Rough figures, taken from calculations and perturbed at random.

The approximate r²SCAN number for the grain boundary segregation free energy of Mo solute in Pd at 500 K is about -0.30 eV.
Applied to P42/mnm GeO2(100) on Immm LiC(011), approximate r²SCAN+rVV10 with HSE06 band edges gives the CBM of GeO2 relative to LiC as -3.49 eV.
The pairing energy for neutral pair from neutral constituents (positive if bound) for C on Ge's site next to Sb on Ge's site in diamond-cubic Ge (Fd-3m), according to approximate HSE, is -0.15 eV.
We consider a carbon substitutional on boron complexed with an oxygen substitutional on nitrogen (C_{B}–O_{N}) in h-boron nitride, for which the approximate HSE pairing energy for neutral pair from neutral constituents (positive if bound) is about 1.97 eV.
Q: What is the approximate r²SCAN+rVV10 interfacial work of separation for Fm-3m ZrN(100) on Fm-3m YPo(100)? A: 0.8 J m-2.
In this work, the VBM of Si0.75Ge0.25 relative to Si for the interface between the Si0.75Ge0.25 film and the Si(001) substrate (remark: the alloy is an ordered stand-in) at the approximate r²SCAN level is 0.28 eV.
Approximate r²SCAN+rVV10 with HSE06 band edges | the BaSe(100) (Fm-3m)/SiO2(001) (I-42d) heterointerface | CBM of BaSe relative to SiO2 | about -1.71 eV
The table lists the approximate r²SCAN+rVV10 with HSE06 band edges Schottky barrier to the conduction band for Ni(111)/CdF2(111) as about 0.6 eV.
According to approximate HSE, the pairing energy for neutral pair from neutral constituents (positive if bound) for a hydrogen interstitial complexed with a hydrogen interstitial (H_{i}–H_{i}) in 4H-carborundum equals about 3.2 eV.
